Tl2Pd2Ge2O7 (P-3m1, no. 164) by ML-r2SCAN -> predicted least direct gap with spin-orbit coupling 1.64 eV
thallium silver copper fluoride TlAgCuF6 (P4_2nm, no. 102) by ML-HSE06 -> predicted least direct gap with spin-orbit coupling 1.82 eV
potassium strontium tantalum oxide KSrTaO4 (I4mm, no. 107) by ML-HSE06 -> predicted least direct gap with spin-orbit coupling 4.28 eV
MgSc2S4 (R-3m) by ML-HSE06 -> predicted least direct gap with spin-orbit coupling 3.08 eV